Neural-network predictions for real and hypothetical materials (not calculations):

CuTiP2O8(10-1) surface [P2_1/m, #11], from the bulk band edges
functional: ML-HSE06
ionization energy: 9.01 eV